Machine-learning estimates for real and hypothetical materials (not first-principles results)

When Er3TaNb2Ge6O24 [P3] is calculated with ML-r2SCAN + SOC, the conduction band spin splitting parameter α_c is 0.088 eV Å.